# Predictions of a model fitted to DFT for materials that may not exist

LaScPd2Si4 in Amm2
functional: ML-DFT-r2SCAN
transverse sound velocity: 2.92 km s⁻¹

hexagonal Zr5Sb4 in P63/mcm
functional: ML-DFT-r2SCAN
phonon free energy at 100 K: 21.0 meV atom⁻¹

monoclinic V2SbS2 in P21/m
functional: ML-r²SCAN+rVV10
average interband contribution to Im(ε) in the 800–2500 nm range: 19.3

CaZr2VAsN2 in P-4m2
functional: ML-DFT-r2SCAN
wavelength at the reflectance minimum: 506 nm

tetragonal PdCu2Rh in P4/mmm
functional: ML-DFT-r2SCAN
imaginary part of the dielectric constant due to interband transitions at 1.5 eV: 28.5

monoclinic W4AsSe7 in P21
functional: ML-DFT-r2SCAN
mass per unit volume: 9.03 g/cm3

Ba3Sr3B2Br6O6 in P21
functional: ML-r²SCAN + spin-orbit coupling
SOC-induced spin-splitting parameter α (conduction band): 0.0684 eV Å

monoclinic Ho3YO6 in P21/m, evaluated at temperature T = 300 K
functional: ML-DFT-r2SCAN
LTC along the c-axis: 5.1 W m⁻¹ K⁻¹